Please note that all values here are machine-learned estimates of the indicated method's results, not actual calculations or measurements. Some random noise has been added.

We report the ML-estimated r2SCAN+rVV10 relaxed film-substrate work of separation for the Al(111)/B-terminated AlB₂(0001) boundary decorated with 0.62 ML of carbon (remark: this method has passed no lab check, and failed one on pairs that react) as about 1.55 J/m2.
Property: relaxed separation work; system: the Ni(001)-on-TiN(001) interface carrying 5.0 chromium atoms per square nanometre (remark: not checked against measurements); ML-estimated DFT (r2SCAN) value: 3.2 J/m2.
With exchange and correlation described by ML-estimated r2SCAN+rVV10, the work of separation for the W(110)/V-terminated V₃Si(001) interface with 8.0e14 atoms/cm² of chlorine (remark: this method has passed no lab check, and failed one on pairs that react) is 0.7 J/m2.
Entry for quartz-type SiO₂(0001) covered first with 13.0 atoms of nitrogen per square nanometre and then with Co(0001) (remark: this method failed a lab check: a work of adhesion's change between two substrates): ML-estimated r2SCAN+rVV10 interfacial work of separation = 0.4 J/m2.
The predicted relaxed work of separation (impurity left on the energetically preferred surface) for PdCoO₂(011̄2) coated with Fe(110), with chromium impurities at 2.3e14 cm⁻² at the boundary (remark: not checked against measurements), using ML-estimated DFT (r2SCAN), is 2.7 J/m2.
When AgMg(110) on TiSi-terminated Ti₅Si₃(101̄1) with 9.0 boron atoms per square nanometre trapped beneath the film (remark: this method has passed no lab check, and failed one on pairs that react) is treated with ML-estimated r2SCAN+rVV10, the relaxed work of separation (cost per unit area of detaching the film, with the impurity on the more favourable face) is about 2.23 J/m2.
Note on the Pd(001)/rutile-type TiO₂(110) interface with carbon at 3.9 atoms per nm² (remark: not checked against measurements): film-substrate work of separation (including relaxation, with the impurity remaining on the surface where it is more stable) with ML-estimated DFT (r2SCAN) is about 0.62 J/m2.
For PtCoO₂(011̄2) coated with Rh(001), with boron at 3/4 monolayer coverage at the boundary (remark: this method has passed no lab check, and failed one on pairs that react), the ML-estimated r2SCAN+rVV10 relaxed separation energy per unit area is about 2.8 J/m2.
Question: For an overlayer of Tl(0001) on β-gallia-type Ga₂O₃(100) with magnesium at an areal density of 8.5 nm^-2 at the buried interface (remark: not checked against measurements), what is the work of adhesion (energy per area to part the interface into relaxed surfaces, leaving the impurity where the energy is lower) in ML-estimated DFT (r2SCAN)? Answer: 0.8 J/m2.
The predicted relaxed separation energy per unit area for B-terminated NbB₂(0001) covered first with 10.3 carbon atoms per square nanometre and then with Rh(001) (remark: not checked against measurements), using ML-estimated DFT (r2SCAN), is 1.4 J/m2.
Note on the Sn(100)/AlF₃(011̄2) boundary decorated with nitrogen at a dose of 8.3e14 cm^-2 (remark: this method failed a lab check: a work of adhesion's change between two substrates): work of adhesion (energy per area to part the interface into relaxed surfaces, leaving the impurity where the energy is lower) with ML-estimated r2SCAN+rVV10 is 0.28 J/m2.
In this work, the interfacial work of separation for NiSi₂(110) covered first with chlorine at an areal density of 6.8 nm^-2 and then with NiAl(110) (remark: this method has passed no lab check, and failed one on pairs that react) at the ML-estimated r2SCAN+rVV10 level is about 0.5 J/m2.
The predicted separation energy per unit area (after relaxation, impurity kept on the side that minimizes the energy) for the Ru(0001)/MoO₂(100) boundary decorated with a sheet density of 9.7e14 fluorine atoms per cm² (remark: not checked against measurements), using ML-estimated DFT (r2SCAN), is 0.98 J/m2.
